Machine-learning estimates, not calculations

[ML-estimated r²SCAN+rVV10] ZnSb2O6(101)/K2Se(111): ideal work of separation (W_sep) = 0.96 J/m^2
[ML-estimated r²SCAN+rVV10] Sr(001) on ZrSi(111) (FeB structure) (remark: this method has passed no lab check, and failed one on pairs that react): separation work = 1.46 J/m^2